Values estimated by a neural network for materials that may not exist (not first-principles results).

Calculations on Au(111) bonded to zircon-structured YVO<sub>4</sub>(110) with ML-r2SCAN+rVV10 with HSE06 band edges yield an electron barrier of 0.71 eV. With ML-r2SCAN+rVV10 with HSE06 band edges, we obtain for the PdGe(011) (Pnma)/Sb<sub>2</sub>S<sub>3</sub>(100) (Pnma) interface (remark: this method failed a lab check) an electron barrier of 0.42 eV.